Surrogate-model predictions

We ran ML-predicted HSE06 on the complex formed by a C-on-Sb substitution and a C interstitial defect in zinc-blende gallium antimonide (remark: shallow levels aren't counted) and found that its E(-1/+1) - E$_{VBM}$ is 0.34 eV. We ran estimated HSE06 on the complex formed by a P-on-B substitution and a P-on-N substitution in h-boron nitride (remark: shallow levels aren't counted) and found that its E(-1/0) - E$_{VBM}$ is 4.82 eV. We ran ML-estimated HSE06 on the complex formed by a Ca-on-Zr substitution and a Hf vacancy defect in ordered Hf$_{0.5}$Zr$_{0.5}$O$_{2}$ (#7) (long-range-ordered alloy) (remark: shallow levels aren't counted) and found that its E(-3/-2) - E$_{VBM}$ is 2.05 eV. We ran surrogate HSE06 on the complex formed by antisite Al on the N sublattice and a Co interstitial defect in wurtzite aluminum nitride (#186) (remark: shallow levels aren't counted) and found that its E(+3/+4) - E$_{VBM}$ is 1.32 eV. We ran ML-predicted HSE06 on the complex formed by a Li-on-Sn substitution and a Ta-on-Sn substitution in rutile stannic oxide (remark: shallow levels aren't counted) and found that its E(0/+1) - E$_{VBM}$ is 0.5 eV. When the complex formed by an Y-on-In substitution and an In vacancy defect in IGZO (#10) (long-range-ordered alloy) is calculated with ML-predicted HSE06 (remark: shallow levels aren't counted), the E(-3/-2) - E$_{VBM}$ is 1.51 eV. We ran surrogate HSE06 on the complex formed by an Ag-on-Al substitution and a Ta-on-Al substitution in θ-aluminium oxide (#12) (remark: shallow levels aren't counted) and found that its E(0/+1) - E$_{VBM}$ is 1.36 eV. We ran surrogate HSE06 on the complex formed by substitutional N and a N interstitial defect in diamond (carbon) (remark: shallow levels aren't counted) and found that its E(-1/0) - E$_{VBM}$ is 4.9 eV. We ran surrogate HSE06 on Ba on Hf's site next to interstitial C in monoclinic HfO2 (P21/c) (remark: shallow levels aren't counted) and found that its E(-2/-1) - E$_{VBM}$ is 3.51 eV. When the complex formed by an Al-on-C substitution and a F-on-C substitution in 4H-silicon carbide (#186) is calculated with estimated HSE06 (remark: shallow levels aren't counted), the E(0/+1) - E$_{VBM}$ is 1.46 eV. We ran estimated HSE06 on the complex formed by a Be-on-Si substitution and a Se-on-O substitution in disilicon dinitride oxide (#36) (remark: shallow levels aren't counted) and found that its E(-2/-1) - E$_{VBM}$ is 3.43 eV. We ran estimated HSE06 on the complex formed by a F interstitial defect and a Li interstitial defect in wurtzite gallium(III) nitride (#186) (remark: shallow levels aren't counted) and found that its E(0/+2) - E$_{VBM}$ is 0.28 eV. We ran ML-estimated HSE06 on the complex formed by a Ga-on-Se substitution and a Re-on-W substitution in 2H-tungsten diselenide (remark: shallow levels aren't counted) and found that its E(0/+1) - E$_{VBM}$ is 0.14 eV. We ran estimated HSE06 on the complex formed by a Sb-on-Si substitution and a Na interstitial defect in α-quartz silicon dioxide (remark: shallow levels aren't counted) and found that its E(-2/0) - E$_{VBM}$ is 7.08 eV. When the complex formed by a P-on-In substitution and a Zr-on-In substitution in bixbyite indium sesquioxide (#206) is calculated with ML-HSE06 (remark: shallow levels aren't counted), the E(+1/+3) - E$_{VBM}$ is 2.24 eV. When the complex formed by an Al-on-Sc substitution and a Se-on-O substitution in cubic scandium(III) oxide is calculated with ML-predicted HSE06 (remark: shallow levels aren't counted), the E(+2/+4) - E$_{VBM}$ is 0.87 eV. When the complex formed by substitutional Pd and substitutional Sn in silicon-I is calculated with ML-HSE06 (remark: shallow levels aren't counted), the E(0/+1) - E$_{VBM}$ is 0.36 eV. When the complex formed by a N-on-F substitution and an Y-on-Ca substitution in cubic calcium fluoride is calculated with ML-HSE06 (remark: shallow levels aren't counted), the E(+2/+3) - E$_{VBM}$ is 1.63 eV. We ran ML-predicted HSE06 on the complex formed by a Cd-on-Ge substitution and a Ge vacancy defect in rutile germanium oxide (#136) (remark: shallow levels aren't counted) and found that its E(-1/0) - E$_{VBM}$ is 1.37 eV. When the complex formed by a N-on-As substitution and a Na-on-Ga substitution in ZB gallium(III) arsenide is calculated with ML-HSE06 (remark: shallow levels aren't counted), the E(-1/0) - E$_{VBM}$ is 0.1 eV. We ran surrogate HSE06 on the complex formed by an Y-on-In substitution and a P vacancy defect in zinc-blende indium(III) phosphide (remark: shallow levels aren't counted) and found that its E(+1/+3) - E$_{VBM}$ is 0.16 eV. We ran ML-estimated HSE06 on the complex formed by a Sc-on-Ga substitution and a C interstitial defect in monoclinic gallia (remark: shallow levels aren't counted) and found that its E(0/+1) - E$_{VBM}$ is 3.21 eV. We ran ML-HSE06 on the complex formed by a Ti-on-Be substitution and a K interstitial defect in wurtzite beryllia (#186) (remark: shallow levels aren't counted) and found that its E(-2/-1) - E$_{VBM}$ is 8.6 eV. When the complex formed by an Al-on-In substitution and a F-on-As substitution in CuAu-I ordered In$_{0.5}$Ga$_{0.5}$As (long-range-ordered alloy) is calculated with ML-predicted HSE06 (remark: shallow levels aren't counted), the E(0/+2) - E$_{VBM}$ is 0.46 eV.